{"compound": "BiIrTe", "space_group": "P213", "system": "neutral Bi vacancy, Bi-rich", "method": "ML-r2SCAN", "energy of formation [eV]": 3.65}
{"compound": "tetragonal CaTiPd2", "space_group": "P4/mmm, #123", "system": "neutral calcium monovacancy (V_Ca), Ca-rich", "method": "ML-r2SCAN", "energy of formation [eV]": 1.97}
{"compound": "orthorhombic LiCoB4", "space_group": "Cmmm, #65", "system": "neutral boron monovacancy (V_B), B-rich", "method": "ML-r2SCAN", "energy of formation [eV]": 1.48}
{"compound": "monoclinic Ti2Zn4Sb2Pd4Au3", "space_group": "C2/m, #12", "system": "neutral zinc monovacancy (V_Zn), Zn-rich", "method": "ML-r2SCAN", "energy of formation [eV]": 0.95}
{"compound": "monoclinic CuAs2O6", "space_group": "C2/c, #15", "system": "neutral copper monovacancy (V_Cu), Cu-rich", "method": "ML-r2SCAN", "energy of formation [eV]": 4.47}
{"compound": "orthorhombic Pd3TiSe4", "space_group": "Pnma, #62", "system": "neutral selenium monovacancy (V_Se), Se-rich", "method": "ML-r²SCAN+rVV10", "energy of formation [eV]": 2.42}
{"compound": "monoclinic SrBO2(OH)", "space_group": "P2_1/c, #14", "system": "neutral oxygen monovacancy (V_O), O-rich", "method": "ML-r2SCAN", "energy of formation [eV]": 4.89}
{"compound": "Sc9Bi2", "space_group": "Cmc21", "system": "neutral Bi vacancy, Bi-rich", "method": "ML-r2SCAN", "energy of formation [eV]": 3.62}
{"compound": "orthorhombic Y3ZnN", "space_group": "Pnma, #62", "system": "neutral nitrogen monovacancy (V_N), N-rich", "method": "ML-r2SCAN", "energy of formation [eV]": 4.59}
{"compound": "C9H12N2O4", "space_group": "P21", "system": "neutral H vacancy, H-rich", "method": "ML-r2SCAN", "energy of formation [eV]": 1.80}
{"compound": "orthorhombic Ca2V3Fe10Ge2O22", "space_group": "Cmce, #64", "system": "neutral oxygen monovacancy (v_O), O-rich", "method": "ML-r2SCAN", "energy of formation [eV]": 3.97}
{"compound": "Ca6As3P", "space_group": "P21/c", "system": "neutral Ca vacancy, Ca-rich", "method": "ML-r²SCAN+rVV10", "energy of formation [eV]": 4.09}
{"compound": "orthorhombic NaTaSi2N4", "space_group": "Pnnm, #58", "system": "neutral nitrogen monovacancy (V_N), N-rich", "method": "ML-r2SCAN", "energy of formation [eV]": 4.27}
{"compound": "hexagonal Ti3GaN2", "space_group": "P6_3/mmc, #194", "system": "neutral nitrogen monovacancy (V_N), N-rich", "method": "ML-r2SCAN", "energy of formation [eV]": 3.86}
{"compound": "monoclinic La3Ti2Ga6Ag5B3", "space_group": "Cm, #8", "system": "neutral lanthanum monovacancy (V_La), La-rich", "method": "ML-r2SCAN", "energy of formation [eV]": 3.99}
{"compound": "GaAl4P5", "space_group": "Imm2", "system": "neutral Al vacancy, Al-rich", "method": "ML-r²SCAN+rVV10", "energy of formation [eV]": 5.40}